Task: estimate the ML-DFT-r2SCAN result for TiPd9Te2 (P4/mmm, No. 123).
Answer: N(E_F) 0.71 per eV per atom

Task: estimate the ML-DFT-r2SCAN result for Co6BTe2 (P-62m, No. 189).
Answer: N(E_F) 0.52 per eV per atom

Task: estimate the ML-DFT-r2SCAN result for Zn2SnIr3Au (Pmmm, No. 47).
Answer: N(E_F) 0.34 per eV per atom

Q: What does ML-DFT-r2SCAN give for Ca5PtAg2 (C2/c, No. 15)?
A: The N(E_F) is 0.57 per eV per atom.

Task: estimate the ML-DFT-r2SCAN result for Al3CuGa4 (P4/mmm, No. 123).
Answer: N(E_F) 0.33 per eV per atom

Q: What does ML-DFT-r2SCAN give for TaV2W3Mo6 (Cmmm, No. 65)?
A: The N(E_F) is 0.46 per eV per atom.

Task: estimate the ML-DFT-r2SCAN result for WOAt (P4/nmm, No. 129).
Answer: N(E_F) 0.30 per eV per atom

Task: estimate the ML-DFT-r2SCAN result for Y2IrSi (Amm2, No. 38).
Answer: N(E_F) 0.65 per eV per atom

Q: What does ML-DFT-r2SCAN give for LaSc5Zn4 (P4/mmm, No. 123)?
A: The N(E_F) is 0.9 per eV per atom.

Task: estimate the ML-DFT-r2SCAN result for PtC4 (Immm).
Answer: N(E_F) 0.15 per eV per atom

Task: estimate the ML-DFT-r2SCAN result for Y4SnTeSe2 (P2/m).
Answer: N(E_F) 0.36 per eV per atom

Task: estimate the ML-DFT-r2SCAN result for Ca2Au4ZnPd3 (P-4m2, No. 115).
Answer: N(E_F) 0.32 per eV per atom

Task: estimate the ML-DFT-r2SCAN result for La2NiIn2 (Ibam, No. 72).
Answer: N(E_F) 0.8 per eV per atom

Q: What does ML-DFT-r2SCAN give for LaCu6Ga6 (Immm, No. 71)?
A: The N(E_F) is 0.24 per eV per atom.

Q: What does ML-DFT-r2SCAN give for Zr2PdAl3 (R-3m, No. 166)?
A: The N(E_F) is 0.54 per eV per atom.

Task: estimate the ML-DFT-r2SCAN result for Y9Ta2Zn9Cu3Au10 (R-3, No. 148).
Answer: N(E_F) 0.54 per eV per atom

Q: What does ML-r²SCAN+rVV10 give for Ga3Te4 (P-43m, No. 215)?
A: The N(E_F) is 0.37 per eV per atom.

Q: What does ML-DFT-r2SCAN give for Ba3Ni4Tl4 (Immm, No. 71)?
A: The N(E_F) is 0.64 per eV per atom.

Task: estimate the ML-DFT-r2SCAN result for Ru2NbAl (Fm-3m, No. 225).
Answer: N(E_F) 0.024 per eV per atom

Q: What does ML-DFT-r2SCAN give for Cr6Tb2S (P-62m, No. 189)?
A: The N(E_F) is 0.46 per eV per atom.

Task: estimate the ML-DFT-r2SCAN result for Rh5Pt6Cu (Immm, No. 71).
Answer: N(E_F) 1.3 per eV per atom

Q: What does ML-DFT-r2SCAN give for SrAl3Ga4 (P4/mmm, No. 123)?
A: The N(E_F) is 0.26 per eV per atom.

Q: What does ML-r²SCAN+rVV10 give for CrY2O2 (I4/mmm, No. 139)?
A: The N(E_F) is 0.20 per eV per atom.

Q: What does ML-DFT-r2SCAN give for AgMg (Cmmm, No. 65)?
A: The N(E_F) is 0.27 per eV per atom.